Predictions of a model fitted to DFT for real and hypothetical materials (not calculations)

ML-r²SCAN+rVV10 gives Os(0001) on GeO2(100) (rutile structure) (remark: this method failed a lab check) an ideal work of separation of 1.4 J m⁻².

ML-RPBE predicts that Ag3Sb (012) (#59) has a ΔE_H (RPBE) of 0.3 eV.

ML-r²SCAN+rVV10 with HSE06 band edges gives the Sr-ended SrHfO3 (010)/Sb (0001) interface an n-type SBH of 3.8 eV.

ML-r²SCAN, quasi-harmonic to first order gives Ga5GeBiAs3 (#8) a direction-averaged linear expansion coefficient αL(300 K) computed with the r2SCAN functional of 8 ppm/°C.